RuRb₄O₄ in C2/m, #12, (1 0 1)-oriented surface, from the bulk band edges / ML-r²SCAN+U / ionization energy 2.12 eV
benitoite-type CaKP₃O₉, O self-interstitial (Oᵢ), in the growth that favours it most / ML-r²SCAN with HSE06 band edges (remark: further charges may be stable) / formation energy with Fermi level in mid gap 1.80 eV
ReKO₄ in I4₁/a, #88, at 300 K / ML-r2SCAN / isotopically pure lattice thermal conductivity 0.95 W/(m K)
orthorhombic scandium monosilicide (010)/rhombohedral Bi₂GeTe₄(0001) / ML-r²SCAN+rVV10 (remark: this method failed a lab check) / work of separation 0.95 J/m²
Au₁₂Cr₃La₅ in P6̄2m, #189 / ML-r2SCAN / plasma frequency 2.45 eV
VInSr₂O₆ in Fm3̄m, #225 / ML-r2SCAN / electronic permittivity 5.48
Au₃Rh₂Rb in Cmmm, #65, (1 0 0)-oriented surface / ML-r2SCAN / work function 3.53 eV
film of rhenium(0001) on TiO2-terminated strontium titanate (001) (cubic perovskite structure) / ML-r²SCAN+rVV10 with HSE06 band edges / electron barrier 0.29 eV
Zr₈Te in P6̄2m, #189 / ML-r2SCAN / shear modulus 37.4 GPa
monolayer WSi2N4 on PtTe / ML-r²SCAN+rVV10 / unrelaxed work of separation 0.30 J/m²
CaRh4S8 in R-3m / ML-HSE06 / estimated band gap 0.00 eV
melt-quenched amorphous Te₀.₃₂Se₀.₂₆S₀.₂₄Si₀.₁₈ / ML-r²SCAN+rVV10 (remark: a learned potential made the glass) / formation energy -0.24 eV/atom